# Values estimated by a neural network

| Formula | Space group | Theory | max. phonon frequency [cm-1] |
|---|---|---|---|
| CaZn(AsO₄)F | P-1 | ML-r2SCAN meta-GGA | 906 |
| ordered Al₂.₅In₀.₅TlO₆ | P-1 | ML-r2SCAN meta-GGA | 883 |
| SnPbCa₂Se₄ (tin lead calcium selenide) | P2/m | ML-r2SCAN+rVV10 | 236 |
| LaNiSb (lanthanum nickel antimonide) | F-43m | ML-r2SCAN meta-GGA | 172 |
| Ga9Te3P2S12 | P21/c | ML-r2SCAN+rVV10 | 508 |
| ErCoSi3 | Cmmm | ML-r2SCAN meta-GGA | 490 |
| Nd₃EuZrBi₃O₁₂ | Pnma | ML-r2SCAN meta-GGA | 658 |
| Si4B3 | R-3m | ML-r2SCAN meta-GGA | 848 |